Within ML-r2SCAN+rVV10, glassy germanium-tellurium-selenium (16 at.% Ge, 29 at.% Te and 55 at.% Se) (remark: a learned potential made the glass) is found to have a formation energy of -0.04 eV/atom.
amorphous La77Sr13Si10 oxide was studied in ML-r2SCAN+rVV10 (remark: a learned potential made the glass), where its formation energy equals -3.57 eV/atom.
glassy bismuth-gallium-selenium (59 at.% Bi, 27 at.% Ga and 14 at.% Se) was studied in ML-r2SCAN+rVV10 (remark: a learned potential made the glass), where its formation energy equals -0.05 eV/atom.
glassy Sn₁₉.₉Al₁₅.₈La₅.₈O₃₁N₂₇.₅ was studied in ML-r2SCAN+rVV10 (remark: a learned potential made the glass), where its formation energy equals -1.73 eV/atom.